A fitted model's guesses for real and hypothetical materials (not simulated directly):

With ML-r2SCAN meta-GGA, we obtain for a neutral O vacancy in CuMn2Ti3(PO4)6 (P1) (O-rich) a formation energy of 3.68 eV.
Calculations on a neutral In vacancy in BaAg3In3 (Pmmn) (In-rich) with ML-r2SCAN meta-GGA yield a formation energy of 1.06 eV.
Calculations on a neutral La vacancy in GaLa$_{3}$ (P6$_{3}$/mmc) (La-rich) with ML-r2SCAN meta-GGA yield a formation energy of 0.85 eV.
Calculations on a neutral O vacancy in HfO$_{6}$Te$_{2}$ (Pa$\bar{3}$) (O-rich) with ML-r2SCAN meta-GGA yield a formation energy of 3.34 eV.